# Values estimated by a neural network for materials that may not exist (not calculations)

ML-DFT-r2SCAN run on Na2MgSc2Zn3Te8(100) surface in Fdd2 finished: IP = 5.32 eV
ML-r2SCAN+rVV10 run on NbN (10-12) [P-6m2]/BaMg2P2 (10-11) [P-3m1] (remark: this method failed a lab check) finished: work per unit area to separate the interface into two free surfaces = 1.85 J/m^2
ML-DFT-r2SCAN run on SiNiF6 in P1 finished: K_0 = 48.7 GPa
ML-DFT-r2SCAN run on SrAlRhO4 in Imma finished: K_0 = 150 GPa
ML-DFT-r2SCAN run on Ti15Nb9GeB12 in Pm finished: plasma frequency = 2.74 eV
ML-DFT-r2SCAN run on Y4IrPd2 in R-3m finished: G-modulus = 33.7 GPa
an ML model of the study of a defect (r2SCAN, against HSE06's band edges) run on YCu2ScTe4 in P3m1, interstitial H (remark: further charges may be stable) finished: defect formation energy E_f (E_F at midgap, most favorable chemical potentials) = 1.42 eV
ML-r2SCAN+rVV10 run on TlDySe2(10-14) surface in R-3m finished: surface energy = 0.50 J/m^2
ML-r2SCAN with HSE06 band edges run on ScAu on AlAs(001) (remark: this method failed a lab check) finished: electron Schottky barrier = 0.53 eV
ML-DFT-r2SCAN run on amorphous Hf46Ta28Nb26 oxide (remark: a learned potential made the glass) finished: ε_s = 19.2
ML-DFT-r2SCAN run on W3Cd gate on a-ZrO2, interfacial oxygen 4.5 nm⁻² (remark: a learned potential made the glass; this method failed a lab check) finished: eWF = 4.31 eV
ML-r2SCAN with HSE06 band edges run on PtTe2 deposited on 4H-SiC (000-1) (remark: this method failed a lab check) finished: electron Schottky barrier = 1.58 eV
ML-DFT-r2SCAN run on Rh2P deposited on SiGe (001) finished: energy per unit interface area = 0.47 J/m^2
ML-r2SCAN+rVV10 run on melt-quenched amorphous silicon gallium boron oxynitride (Si0.64Ga0.21B0.15O1.463N0.238) (remark: a learned potential made the glass) finished: E_form = -2.41 eV per atom
ML-DFT-r2SCAN run on Sr2HfMgAg2Au2 in C2/m finished: predicted band gap = 0.00 eV
ML-DFT-r2SCAN run on bcc Mo, yttrium dissolved at low concentration finished: enthalpy of dissolution of the solute from its elemental form = 1.68 eV